Machine-learning estimates, not calculations

ML-r²SCAN+rVV10 run on Pm-3m KTaO3(110) on F-43m AlP(100) finished: work of separation = 1.27 J/m²